A fitted model's guesses for known or invented materials (not calculations).

Compound; Space group; Case; Method; Remark; Result
B10O9N4; P-62m; -; ML-r²SCAN; -; optical permittivity ε_opt 2.6
Rb3PuO4; P2/c; -; ML-r²SCAN; -; E_form -2.3 eV/atom
Ga2GeTe4; R-3m; neutral Ge vacancy, Ge-rich; ML-r2SCAN+rVV10; -; energy of formation 0.2 eV
Ta2Fe3Al; P6_3/mmc; (10-10) surface plane; ML-r²SCAN; -; work function 4.4 eV
non-crystalline Sb27Te67S6; -; -; ML-r2SCAN+rVV10; a learned potential made the glass; formation energy per atom 0.0 eV/atom
Pm-3m NiAl(110) on C2/m Al2O3(100), fit 2; -; -; ML-r2SCAN+rVV10 with HSE06 band edges; this method failed a lab check; φBn 2.6 eV
interface of KNbO3 with LaY0.25Al0.75O3, pseudomorphic on LaAl0.25Sc0.75O3(001); -; -; an ML model of a dielectric-dependent hybrid + SOC; this method failed a lab check; barrier height for electrons going from KNbO3 to LaAl0.75Y0.25O3 3.2 eV
Al4Mo3N8; P6_3/mmc; (10-10) surface plane; ML-r²SCAN; -; surface energy γ 2.6 J m⁻²
stack with a mixed oxide of vanadium (75%) and praseodymium (25%) between amorphous SiO2 and amorphous HfO2; -; -; ML-r²SCAN; "a learned potential made the glass; this method failed a lab check; the HfO2 is largely crystalline"; change in threshold voltage -0.30 V
interface of In0.125Ga0.875As0.25Sb0.75 with Ga0.125In0.875As, pseudomorphic on GaSb(001); -; -; ML-HSE06 + SOC; this method failed a lab check; barrier height for holes going from In0.125Ga0.875As0.25Sb0.75 to In0.875Ga0.125As 0.5 eV
Pm-3n Nb3Ge(111) on P-3m1 SrMg2As2(10-11); -; -; ML-r2SCAN+rVV10 with HSE06 band edges; this method failed a lab check; φBn 0.5 eV
BiNbO4; Cmcm; -; ML-r2SCAN+rVV10; -; estimated energy gap 2.6 eV
Zr3Ga3N5; P63/mmc; -; ML-r²SCAN; -; estimated energy gap 0.0 eV
AgTi on top of amorphous ZrO2; -; -; ML-r²SCAN; a learned potential made the glass; rigid work of separation 2.5 J m⁻²
CsBO2; I4/mcm; -; ML-r²SCAN; -; isotropic average of the lattice thermal conductivity tensor at room temperature without isotopic disorder (phonon Boltzmann equation, r2SCAN meta-GGA) 1.5 W/(m·K)
VCrTi4; I422; -; ML-r²SCAN; -; estimated energy gap 0.0 eV
CsAgTe; I4/mmm; vacancy on the tellurium sublattice (V_Te); ML-r2SCAN+rVV10 with HSE06 band edges; further charges may be stable; charge-state transition level (+1/0) referenced to the VBM 0.5 eV
Ti3Ca on top of amorphous Al2O3, with 2 interfacial O atoms per nm²; -; -; ML-r²SCAN; a learned potential made the glass; rigid work of separation 3.1 J m⁻²
largely disordered CdPt on amorphous HfSiO4; -; -; ML-r²SCAN; a learned potential made the glass; rigid work of separation 1.0 J m⁻²
interface of PbHfO3 with KTaO3, pseudomorphic on BaHf0.75Sn0.25O3(001); -; -; an ML model of a dielectric-dependent hybrid + SOC; this method failed a lab check; barrier height for electrons going from PbHfO3 to KTaO3 -0.6 eV
interface of Pb0.5Ca0.5SnO3 with AgNbO3, pseudomorphic on AgNbO3(001); -; -; an ML model of a dielectric-dependent hybrid + SOC; this method failed a lab check; barrier height for holes going from Ca0.5Pb0.5SnO3 to AgNbO3 0.1 eV
IrSiAs; Pmn2_1; -; ML-r²SCAN; -; plasma frequency ωp 2.3 eV
Hf2Fe2SnBi2O13; R3; -; ML-HSE; -; optical permittivity ε_opt 6.0
two-layer NbRuS4 slab; -; -; ML-r2SCAN+rVV10; this method failed a lab check; work of separation 0.37 J m⁻²